Surrogate-model predictions for materials that may not exist.

Formula  Symmetry  Case  Functional  Remark  Result
BaFeCuSn intermetallic  F4̄3m  -  ML-r2SCAN meta-GGA  -  energy of formation 0.01 eV per atom
Al3Sc(111) on Si2N2O(010) (sinoite structure)  -  -  ML-r2SCAN+rVV10 with HSE06 band edges  -  electron barrier 3.69 eV
Ca₂AgAs₄Ir₂Ru  I4/mmm  -  ML-r2SCAN meta-GGA  -  estimated band gap 0.00 eV
interface of InₓAl₁₋ₓAs (x = 0.4375) with InAs₁₋ₓPₓ (x = 0.9375) grown on GaAs(001)  -  -  ML-HSE06 with spin–orbit coupling  this method failed a lab check  hole barrier from the first layer into the second 0.10 eV
glassy Si₀.₆₂Ti₀.₂₉Ta₀.₀₉O₁.₃₁₅N₀.₄₈₆  -  -  an ML model of a learned potential  -  density 3.44 g/cm³
strontium silver fluoride SrAg₂F₆  Cmcm  -  ML-HSE06 hybrid DFT  -  static permittivity 7.5
Zn₈Te₇W₈S  P3m1  -  ML-r2SCAN meta-GGA  -  plasma energy in r2SCAN 1.28 eV
strontium palladium aluminum germanide Sr₂Pd₆AlGe  C2/m  -  ML-r2SCAN meta-GGA  -  plasma frequency 3.38 eV
BaGaH5  Pna21  at 300 K  ML-r2SCAN meta-GGA  -  isotopically pure lattice thermal conductivity 1.34 W/(m K)
glassy (TiO₂)₀.₈₆₄(Al₂O₃)₀.₁₃₆  -  -  ML-r2SCAN with HSE06's shift  a learned potential made the glass; this method failed a lab check  estimated Tauc gap 4.07 eV
In0.5Al0.125Ga0.375As/Hg0.125Cd0.875Te on GaSb(110)  -  -  ML-HSE06 with spin–orbit coupling  this method failed a lab check  electron barrier from the first layer into the second 0.91 eV
KCa21Cd8CuTe30  C2221  -  ML-HSEsol  -  static permittivity 11.6
MgP2O6  C2/c  N on O's site  ML-r2SCAN with HSE06 band edges  further charges may be stable  transition level above valence band (0/-1) 2.62 eV
OsCu intermetallic  Cmmm  -  ML-r2SCAN meta-GGA  -  plasma frequency 5.89 eV
silver aluminum oxide  Cm  -  ML-r2SCAN meta-GGA  -  estimated band gap 1.36 eV
scandium tin oxide Sc₂SnO₄  P2₁/c  (011) surface, from the bulk band edges  ML-r2SCAN meta-GGA  -  ionization potential 5.04 eV
SrGe₂O₅  Pnma  -  ML-r2SCAN meta-GGA  -  hole mass 6.0 m_e
Pm-3m YbPd(111) on Fm-3m Be2C(111)  -  -  ML-r2SCAN+rVV10  this method failed a lab check  work of separation 1.72 J/m²
RuPt6Sc  P4/mmm  -  ML-HSE06 hybrid DFT  -  estimated band gap 0.00 eV
interface of La₀.₅Bi₀.₅Al₀.₇₅Sc₀.₂₅O₃ with CaTiO₃ grown on LaAl₀.₇₅Y₀.₂₅O₃(001)  -  -  an ML model of a dielectric-dependent hybrid with spin–orbit coupling  this method failed a lab check  hole barrier from the first layer into the second 0.35 eV
β-Al1.25Ga0.75O3/β-Al1.5Ga0.5O3 on β-Ga2O3(010)  -  -  an ML model of a dielectric-dependent hybrid with spin–orbit coupling  this method failed a lab check  hole barrier from the first layer into the second 0.07 eV
RbGa₃P₆O₂₀  C222₁  -  ML-r2SCAN meta-GGA  -  hole mass 9.2 m_e
ZrRuSi/4H-SiC(0001) contact  -  -  ML-r2SCAN with HSE06 band edges  this method failed a lab check  electron barrier 1.21 eV
GaN covered by a-Si₀.₇Ga₀.₃N₁.₂₃  -  -  ML-r2SCAN with hybrid band edges  a learned potential made the glass; this method failed a lab check  electron barrier 1.40 eV
Cmcm BaPdS2(110) on R32 Ga7Te10(01-12)  -  -  ML-r2SCAN+rVV10 with HSE06 band edges  -  valence offset (film less substrate) -0.43 eV
crystalline TcTi/a-Al₂O₃ stack  -  -  ML-r2SCAN meta-GGA  a learned potential made the glass  unrelaxed work of separation 3.41 J/m²
glassy Si₀.₇Sr₀.₂₅La₀.₀₅O₁.₄₇₉N₀.₁₆₄  -  -  ML-r2SCAN meta-GGA  a learned potential made the glass  formation energy -2.86 eV/atom
cadmium iridium oxide Cd₂IrO₄  P2₁/c  -  ML-r2SCAN, quasi-harmonic to first order  -  mean linear thermal expansion at 300 K by r2SCAN 7.4 10⁻⁶/K
InSb₂Se  P4/mmm  (001) surface  ML-r2SCAN meta-GGA  -  surface energy 0.26 J/m²
Sb(0001) coating on YPO₄(100)  -  -  ML-r2SCAN+rVV10 with HSE06 band edges  -  electron barrier 3.70 eV
rubidium scandium tantalum oxide RbSc₂TaO₆  P2₁/c  -  ML-r2SCAN meta-GGA  -  energy of formation -3.31 eV per atom
glassy (Ga₂O₃)₀.₅₉(Li₂O)₀.₄₁  -  -  ML-r2SCAN+rVV10  a learned potential made the glass  formation energy -2.08 eV/atom